The material of interest, Sr₃USe₄O₁₄, has an ML-estimated mean atomic volume of 15.75 Å³. The material of interest, Ir₃La₂Np, has an ML-estimated mean atomic volume of 22.3 Å³.